Estimated by a model fitted to DFT

surrogate r2SCAN meta-GGA run on zinc-blende BAs, H_{i} migration, q=-1 finished: migration barrier = 1.08 eV
ML-predicted HSE06 hybrid DFT run on ordered Hf0.5Zr0.5O2 in Pc, La_{Zr}–Si_{Zr} center, alloy with ordered site occupancy (remark: shallow levels aren't counted) finished: (1-/3-) CTL below the CBM = 0.28 eV
ML-HSE06 hybrid DFT run on zinc-blende Si0.5Ge0.5, W_{Ge}–F_{i} center, alloy with ordered site occupancy finished: association energy (positive = bound) for (W_{Ge}-F_{i})^1+ formed from W_{Ge}^2+ + F_{i}^1- = 1.06 eV
ML-estimated r2SCAN meta-GGA run on tetragonal SnO, interstitial vanadium diffusion, q=0 finished: migration barrier = 0.99 eV
ML-HSE06 hybrid DFT run on alpha-Al2O3 in R-3c, Sn on Al's site next to interstitial O finished: association energy (positive = bound) for (Sn_{Al}-O_{i})^1+ formed from Sn_{Al}^1+ + O_{i}^0 = -0.01 eV
ML-HSE06 hybrid DFT run on anatase (TiO2), P_{Ti}–Y_{Ti} center finished: association energy (positive = bound) for neutral pair from neutral constituents = 3.06 eV
estimated HSE06 hybrid DFT run on ceria (CeO2), Ca on Ce's site next to Ge on Ce's site (remark: shallow levels aren't counted) finished: (1+/0) CTL above the VBM = 0.75 eV
ML-estimated HSE06 hybrid DFT run on gallium nitride (GaN), Mg_{Ga}–Sr_{Ga} center (remark: shallow levels aren't counted) finished: (1-/2-) CTL above the VBM = 1.38 eV
ML-estimated HSE06 hybrid DFT run on α-quartz SiO2, Ag_{Si}–Hf_{Si} center finished: association energy (positive = bound) for (Ag_{Si}-Hf_{Si})^0 formed from Ag_{Si}^0 + Hf_{Si}^0 = 0.78 eV
ML-estimated HSE06 hybrid DFT run on polar orthorhombic HfO2 in Pca2_1, Cd_{Hf}–V_{Hf} center finished: association energy (positive = bound) for (Cd_{Hf}-V_{Hf})^1- formed from Cd_{Hf}^1- + V_{Hf}^0 = 0.96 eV
ML-predicted HSE06 hybrid DFT run on 3C-SiC in F-43m, Al_{Si}–Zn_{C} center finished: association energy (positive = bound) for E_F at the VBM = 1.46 eV
ML-r2SCAN meta-GGA run on ZrO2 in P42/nmc, Fe migration by the vacancy mechanism, tetragonal, on Zr's site, paired with a vacancy of Zr, charge -3 finished: migration barrier = 3 eV